Estimates, from a fitted model

For each compound: ML-estimated longitudinal sound speed [km/s]; ML-estimated thermal conductivity [W/m·K]
Be3CdTe4 | 4.19 7.3
LuPd0.99Co0.01P | 4.67 2.87
TiMnSb | 4.78 8.7
Sr3Cr2(SiO4)3 | 7.3 3.70
CaB2Pd2 | 5.4 26.6
ScSi4V2 | 8.2 10.5
AlAgGe | 4.56 9.5
Pt0.95Co0.05 | 4.04 49.6
Mn0.95B2Pd0.05 | 8.6 38.4
YGe3 | 4.55 19.8
LaYbZnFe2 | 3.51 5.7
HfSbRu | 4.54 10.4
F2 [P6_3/mmc] | 2.52 2.47
TiCoP | 7.7 11.1
YAsPt [F-43m] | 4.45 5.3
Ba3Al4S9 | 4.14 1.30